ML-r2SCAN+rVV10 gives B8H20NiO8 (space group P-1) a bulk modulus B of 14.4 GPa.
ML-r2SCAN gives LiMg2InSe4 (space group I-42m) (temperature: 300) a direction-averaged phonon thermal conductivity of the isotopically pure crystal at 300 K from the Boltzmann transport equation with r2SCAN of 9.5 W/mK.
ML-r2SCAN+rVV10 gives a (103) slab of Ag2CuSbSe4 (space group I-4) an E_surf of 0.44 J/m2.
ML-r2SCAN+U gives a (-111) slab of Sr2Mn3NiP6O24 (space group P-1) an E_surf of 0.76 J/m2.